Surrogate-model predictions

* tetragonal TiSrO₃, vacancy on the Ti sublattice adjacent to a Ni-for-Sr substitution (VTi–NiSr): estimated HSE (remark: shallow levels aren't counted) (−5/−6) thermodynamic transition level above the valence band edge 3.33 eV
* HfZrO4 (space group Pc), P on Zr's site next to a vacancy of Zr, an ordered alloy: ML-predicted HSE Eb (positive if bound) for P_Zr• + V_Zr′′′′ -> (P_Zr-V_Zr)′′′ 1.68 eV
* m-HfO₂, Se-for-O substitution adjacent to a N-for-O substitution (SeO–NO): ML-estimated HSE Eb (positive if bound) for N_O• + Se_O•• -> (N_O-Se_O)••• 2.03 eV
* diamond cubic Si (space group Fd-3m), Ag on Si's site next to Se on Si's site: ML-HSE Eb (positive if bound) for EF at midgap 1.91 eV